{"compound": "VPd8Al2", "space_group": "C2/m", "method": "ML-r2SCAN, quasi-harmonic to first order", "average linear CTE at 300 K (r2SCAN) [×10⁻⁶ K⁻¹]": 12}
{"compound": "Ga(010)/scheelite-structured LiYF4(101) stack", "method": "ML-r2SCAN+rVV10 with HSE06 band edges", "E_c − E_F at the interface [eV]": 4.1}
{"compound": "As3Cd3Na5P2Zn2", "space_group": "P4/nmm", "system": "temperature: 300", "method": "ML-r2SCAN", "mean κ_lat at 300 K with no phonon–isotope scattering (r2SCAN phonon BTE) [W/m·K]": 1.2}
{"compound": "Ta2FeNi3", "space_group": "Pma2", "method": "ML-r2SCAN", "shear modulus G [GPa]": 73}
{"compound": "SiO2/HfO2 (amorphous, oxide dipole layer with B/Lu = 75/25)", "method": "ML-r2SCAN", "remark": "a learned potential made the glass; this method failed a lab check; the HfO2 is largely crystalline", "ΔV_th [V]": -0.18}
{"compound": "single-layer WS2 in contact with Cu(100)", "method": "ML-r2SCAN+rVV10", "ideal work of separation (unrelaxed) [J/m2]": 0.9}
{"compound": "Ba2InSe5Y", "space_group": "Cmc21", "system": "(100) surface, from the bulk band edges", "method": "ML-r2SCAN+rVV10", "E_vac − E_VBM [eV]": 5.0}
{"compound": "barium cerate", "space_group": "Imma", "method": "ML-r2SCAN and HSE06", "total (electronic + ionic) dielectric constant": 31}